Surrogate-model predictions

Compound & Theory & Remark & Interfacial work of separation [J m⁻²] \\
\hline
Sr-terminated orthorhombic perovskite-type SrSnO$_{3}$(010)–La(111) interface & ML-r2SCAN+rVV10 & this method failed a lab check: a work of adhesion's change between two substrates & 1.44 \\
LaPb$_{3}$(111) grown on Pt(111) & ML-r2SCAN+rVV10 & - & 3.07 \\
Im-3m Ta(110) on P-6m2 WC(11-20) & ML-r2SCAN+rVV10 & - & 5.33 \\
MgAu(111) grown on cubic ZrO$_{2}$(111) & ML-r2SCAN+rVV10 & this method failed a lab check: work of separation & 1 \\
ZrGe$_{2}$(010) grown on Mn$_{2}$Au(001) & ML-r2SCAN+rVV10 & - & 2.91 \\
SrCuAs(10$\bar{1}$2) grown on Xe(100) & ML-r2SCAN+rVV10 & - & 0.19 \\
Zr$_{2}$Ni(211) grown on NaCl(100) & ML-r2SCAN+rVV10 & this method failed a lab check: work of separation & 0.57 \\
I4/mcm Mo2B(101) on Fm-3m Ir(100) & ML-r2SCAN+rVV10 & - & 6.12 \\